formula; symmetry; case; functional; remark; result
Ca5Al2CoOsO12; No. 14; -; ML-r2SCAN meta-GGA; -; hole effective mass mp* 4.6 m_0
CoPb on amorphous HfSiO4; -; -; ML-r2SCAN meta-GGA; a learned potential made the glass; unrelaxed interfacial separation energy per unit area 0.13 J/m2
Dy2Si2O7 (dysprosium pyrosilicate); No. 163; -; ML-r2SCAN meta-GGA; without LO-TO splitting; ω_max(Γ) 1047 cm⁻¹
Cd0.125Mg0.875S/Hg0.0625Zn0.9375Se heterostructure on GaAs(001); -; -; ML-HSE06 with spin–orbit coupling; this method failed a lab check; CBO (Hg0.0625Zn0.9375Se − Cd0.125Mg0.875S) -0.50 eV
BaYP4C4; No. 74; -; ML-r²SCAN+rVV10; -; formation energy from the elements -0.42 eV atom⁻¹
(NH4)3Rh2(AsO4)3; C2/c; -; ML-r2SCAN meta-GGA; -; formation energy from the elements -0.94 eV atom⁻¹
a-Al2O3 covered by Sc3W; -; -; ML-r2SCAN meta-GGA; "a learned potential made the glass; this method failed a lab check"; eWF 3.42 eV
monolayer SnSe on NiAl(110); -; -; ML-r²SCAN+rVV10 with HSE06 band edges; this method failed a lab check; n-SBH 0.80 eV
RuAl(110) bonded to rock salt-structured NaF(001); -; -; ML-r²SCAN+rVV10 with HSE06 band edges; -; n-SBH 3.68 eV
Al0.0625Ga0.9375As0.5625Sb0.4375/AlAs0.5625P0.4375 heterostructure on In0.25Ga0.75As(001); -; -; ML-HSE06 with spin–orbit coupling; this method failed a lab check; VBO (Al0.0625Ga0.9375As0.5625Sb0.4375 − AlAs0.5625P0.4375) 1.08 eV
CuAg; Pm-3m; (110) surface; an ML model of the study of adsorption in HSE06 (starting from r²SCAN's structures); -; E_ads of H2O (HSE06) -0.14 eV
Be13Zn2CdTe7Se9; P21; (100) surface; ML-r²SCAN+rVV10; -; VBM depth below vacuum 5.86 eV